Machine-learning estimates, not calculations

{"formula": "Tl(0001)/corundum-structured Al2O3(11−20)", "xc": "estimated r2SCAN+rVV10", "remark": "this method failed a lab check: a work of adhesion's change between two substrates", "interface separation energy [J m⁻²]": 0.53}